# Approximate values from a learned model for real and hypothetical materials

compound & symmetry & system & method & result \\
\hline
W3Mo4 & I4/mmm & (310) surface & ML-DFT-r2SCAN & E$_{surf}$ 3.5 J/m^2 \\
zinc-blende MgS & - & S diffusion via vacancies, ion charge: -2, path: the easiest & ML-r²SCAN+rVV10 on a learned potential's paths & barrier height for migration 1.4 eV \\